Approximate values from a learned model (not first-principles results)

Task: estimate the ML-DFT-r2SCAN result for SnZr in Pnma, orthorhombic.
Answer: resistivity–mean free path product (ρλ) 53.5 ×10⁻¹⁶ Ω m²

Q: What does ML-DFT-r2SCAN give for Fe2Pd5Pt4 in P2/m, monoclinic?
A: The resistivity–mean free path product (ρλ) is 11.0 ×10⁻¹⁶ Ω m².

Q: What does ML-DFT-r2SCAN give for PtSc2Se in Cmcm, orthorhombic?
A: The resistivity–mean free path product (ρλ) is 19.2 ×10⁻¹⁶ Ω m².

Task: estimate the ML-DFT-r2SCAN result for Ga2HfSi12Zn in P42/mcm, tetragonal.
Answer: resistivity–mean free path product (ρλ) 32.0 ×10⁻¹⁶ Ω m²

Task: estimate the ML-DFT-r2SCAN result for La3Pd4Ta7 in C2/m, monoclinic.
Answer: resistivity–mean free path product (ρλ) 18.9 ×10⁻¹⁶ Ω m²

Task: estimate the ML-DFT-r2SCAN result for FeGe2Ta in Cmm2, orthorhombic.
Answer: resistivity–mean free path product (ρλ) 31.2 ×10⁻¹⁶ Ω m²

Task: estimate the ML-DFT-r2SCAN result for Al8Cr12Ga16Sc3 in I4/mmm, tetragonal.
Answer: resistivity–mean free path product (ρλ) 38.8 ×10⁻¹⁶ Ω m²

Task: estimate the ML-DFT-r2SCAN result for Au4Ga3NbY2 in P-4m2, tetragonal.
Answer: resistivity–mean free path product (ρλ) 18.3 ×10⁻¹⁶ Ω m²

Task: estimate the ML-DFT-r2SCAN result for Ca2Pt3La in Pmm2.
Answer: resistivity–mean free path product (ρλ) 21.0 ×10⁻¹⁶ Ω m²

Q: What does ML-DFT-r2SCAN give for AgGeLaV2 in I4mm, tetragonal?
A: The resistivity–mean free path product (ρλ) is 37.7 ×10⁻¹⁶ Ω m².

Task: estimate the ML-DFT-r2SCAN result for ordered HfTa1.5Nb0.5 in P21/m, monoclinic.
Answer: resistivity–mean free path product (ρλ) 9.8 ×10⁻¹⁶ Ω m²

Task: estimate the ML-DFT-r2SCAN result for Au2SnTi2 in P42/mnm, tetragonal.
Answer: resistivity–mean free path product (ρλ) 36.2 ×10⁻¹⁶ Ω m²